Approximate values: calculated results with some random noise added.

Entry for diamond(111) covered by Ni2In (remark: this method failed its lab check): approximate r2SCAN with HSE06 band edges hole barrier height = 1.25 eV.
The conduction band discontinuity ΔEc (positive if higher in CaPtF6) for the CaPtF6(01-12)/InGaSb2(100) [zincblende (110)] interface, according to approximate r2SCAN+rVV10 with HSE06 band edges, is about -0.10 eV.
What does approximate DFT-r2SCAN give for the ΔE for solute transfer (bulk GaN → bulk In0.25Ga0.75N) of Bi in place of N at the interface of In0.25Ga0.75N on GaN(0001) (2.85×10¹⁴ per cm²)? about -0.6 eV.
We report the approximate DFT-r2SCAN ΔE_seg per defect for a Σ3(112) grain boundary in copper with oxygen segregated to interstitial site 3, in a 2-fold cell as about -0.33 eV.
For a system consisting of P_Ge at the a-Ni0.50Ge0.50/Ge contact (plane 2, site 1, 4 Ge neighbours, sample 3), the approximate HSE06 + SOC E_seg (bulk → site) is -0.64 eV.
We report the approximate DFT-HSE06 transition level ε(+1/0) measured from the VBM for the sulfur–vacancy complex (S_N–Va_B) in c-boron nitride (remark: S_N–v_B(0) has rearranged away from the named sites) as 1.03 eV.
Our approximate DFT-r2SCAN estimate of the 3D migration energy barrier Em for interstitial fluorine (F_i) diffusion in hcp cobalt metal is 0.52 eV.
Result for a bilayer with WTeS on top of WSe2, approximate r2SCAN+rVV10 with HSE06 band edges level, conduction band discontinuity ΔEc (positive if higher in WTeS): -0.71 eV.
This section concerns Zn_Ge or Zn_Si at the Si0.75Ge0.25/Si(110) interface (1.19×10¹⁴ per cm²) (remark: the alloy is an ordered stand-in), whose segregation energy from bulk Si0.75Ge0.25 in approximate DFT-HSE06 is about 0.06 eV.
The valence band discontinuity ΔEv (positive if higher in Zn0.5625Cd0.4375Se) for Zn0.5625Cd0.4375Se/MgSe0.9375Te0.0625 on InP(110), according to approximate HSE06 + SOC, is about 0.51 eV.
What does approximate DFT-HSE06 give for the transition level ε(0/-1) measured from the VBM of the arsenic–zinc complex (As_N–Zn_Ga) in wurtzite gallium(III) nitride (remark: As_N–Zn_Ga can rearrange into a lower defect)? 1.3 eV.
The segregation energy from bulk In0.5Ga0.5P for substitutional Mn on the Al, Ga or In site at the In0.5Al0.5P/In0.5Ga0.5P(001) heterointerface (1.55×10¹⁴ per cm²), according to approximate DFT-r2SCAN, is 0.04 eV.
Question: For the amorphous HfO2/crystalline Nb3Cr interface (remark: a learned potential made the glass; doubtful), what is the hole barrier height in approximate r2SCAN with HSE06 band edges? Answer: 4.4 eV.
In the approximate DFT-r2SCAN description of interstitial lithium (Li_i) diffusion in garnet Y3Al5O12 (singly positive), the 3D migration energy barrier Em is about 0.6 eV.
Estimated metastable transition level ε(-2/-3) measured down from the CBM for the strontium–vacancy complex (Sr_La–Va_O) in A-lanthanum(III) oxide (approximate DFT-HSE06): 0.0 eV.
According to approximate DFT-HSE06, the binding energy Eb (positive means attraction) for EF = Ev + Eg/2 for the beryllium–silicon complex (Be_C–Si_C) in diamond (carbon) equals 1.08 eV.
Estimated valence band discontinuity ΔEv (positive if higher in GaS) for a bilayer with HfS2 on top of GaS (remark: this method failed a lab check: barrier for holes) (approximate r2SCAN+rVV10 with HSE06 band edges): about -0.18 eV.
Going by approximate r2SCAN+rVV10 with HSE06 band edges, the valence band discontinuity ΔEv (positive if higher in BiOF) for the BiOF(001)/MgCN2(01-12) interface should be about -1.5 eV.
